Surrogate-model predictions

With ML-r2SCAN+rVV10, we obtain for the Ta₂N (101̄0) [P3̄1m]/CrB (021) [Cmcm] interface a work of separation (WoS) of 5.11 J m⁻². Calculations on the HfW₂ (100) [Fd3̄m]/Si (110) [Fd3̄m] interface with ML-r2SCAN+rVV10 (remark: this method failed a lab check: work of separation) yield a work of separation (WoS) of 4.46 J m⁻². Calculations on Pmmm KAuO2(010) on I-42d CuGaSe2(101) with ML-r2SCAN+rVV10 yield a work of separation (WoS) of 0.39 J m⁻². With ML-r2SCAN+rVV10, we obtain for P63/mmc TiSe(10-10) on Fm-3m Ag(111) a work of separation (WoS) of 1.04 J m⁻². Calculations on the ZrO₂ (110) [Fm3̄m]/IrF₃ (101̄4) [R3̄c] interface with ML-r2SCAN+rVV10 yield a work of separation (WoS) of 3.3 J m⁻². Calculations on the FeNi (101) [P4/mmm]/InP (110) [F4̄3m] interface with ML-r2SCAN+rVV10 (remark: this method failed a lab check: work of separation) yield a work of separation (WoS) of 2.06 J m⁻². With ML-r2SCAN+rVV10, we obtain for the MnPt (110) [P4/mmm]/Al₂O₃ (0001) [R3̄c] interface (remark: this method failed a lab check: work of separation) a work of separation (WoS) of 1.7 J m⁻². Calculations on the Cu₁₅Si₄ (100) [I4̄3d]/LaZn₅ (112̄1) [P6/mmm] interface with ML-r2SCAN+rVV10 yield a work of separation (WoS) of 2.67 J m⁻².